ML estimates (not first-principles results):

rhombohedral Mg$_4$Pd$_5$Sn$_4$ (11$\bar{2}$3) surface (R3m, rhombohedral) by ML-r²SCAN -> γ$_{surf}$ 1.02 J/m^2